{"formula": "gallium antimonide/Zn0.25Mg0.75Se0.0625Te0.9375 heterojunction, coherently strained to (001)-oriented MgTe", "xc": "ML-HSE06+SOC", "remark": "this method failed a lab check", "conduction band discontinuity ΔEc (positive if higher in the second layer) [eV]": 0.94}
{"formula": "InGaAs (31.25% In)/In0.5625Al0.0625Ga0.375P heterojunction, coherently strained to (001)-oriented GaAs", "xc": "ML-HSE06+SOC", "remark": "this method failed a lab check", "conduction band discontinuity ΔEc (positive if higher in the second layer) [eV]": 0.44}
{"formula": "aluminum arsenide/SiGe (93.75% Ge) heterojunction, coherently strained to (001)-oriented In0.625Al0.375P", "xc": "ML-HSE06+SOC", "remark": "this method failed a lab check", "conduction band discontinuity ΔEc (positive if higher in the second layer) [eV]": -0.12}
{"formula": "GaAsSb (18.75% Sb)/InGaP (62.5% In) heterojunction, coherently strained to (001)-oriented InP", "xc": "ML-HSE06+SOC", "remark": "this method failed a lab check", "conduction band discontinuity ΔEc (positive if higher in the second layer) [eV]": 0.20}
{"formula": "gallium arsenide/Al0.9375Ga0.0625As0.875P0.125 heterojunction, coherently strained to (001)-oriented Al0.5Ga0.5As", "xc": "ML-HSE06+SOC", "remark": "this method failed a lab check", "conduction band discontinuity ΔEc (positive if higher in the second layer) [eV]": 0.07}
{"formula": "indium arsenide/magnesium selenide heterojunction, coherently strained to (110)-oriented In0.5625Ga0.4375As", "xc": "ML-HSE06+SOC", "remark": "this method failed a lab check", "conduction band discontinuity ΔEc (positive if higher in the second layer) [eV]": 1.14}
{"formula": "InAlAs (12.5% In)/In0.875Ga0.125As0.25P0.75 heterojunction, coherently strained to (001)-oriented InP", "xc": "ML-HSE06+SOC", "remark": "this method failed a lab check", "conduction band discontinuity ΔEc (positive if higher in the second layer) [eV]": -0.53}
{"formula": "AlGaAs (75% Al)/CdSTe (37.5% Te) heterojunction, coherently strained to (001)-oriented Zn0.4375Cd0.5625Se", "xc": "ML-HSE06+SOC", "remark": "this method failed a lab check", "conduction band discontinuity ΔEc (positive if higher in the second layer) [eV]": -0.69}
{"formula": "In0.4375Al0.5625As0.5Sb0.5/AlGaSb (75% Al) heterojunction, coherently strained to (001)-oriented In0.125Al0.875Sb", "xc": "ML-HSE06+SOC", "remark": "this method failed a lab check", "conduction band discontinuity ΔEc (positive if higher in the second layer) [eV]": 0.51}
{"formula": "aluminum arsenide/AlAsP (68.75% P) heterojunction, coherently strained to (110)-oriented Ge", "xc": "ML-HSE06+SOC", "remark": "this method failed a lab check", "conduction band discontinuity ΔEc (positive if higher in the second layer) [eV]": -0.20}
{"formula": "In0.1875Al0.8125As0.1875Sb0.8125/In0.6875Ga0.3125P on In0.375Al0.625As(001)", "xc": "ML-HSE06+SOC", "remark": "this method failed a lab check", "conduction band discontinuity ΔEc (positive if higher in the second layer) [eV]": -0.40}
{"formula": "In0.375Al0.625As0.1875P0.8125/magnesium sulfide heterojunction, coherently strained to (110)-oriented GaAs", "xc": "ML-HSE06+SOC", "remark": "this method failed a lab check", "conduction band discontinuity ΔEc (positive if higher in the second layer) [eV]": 0.35}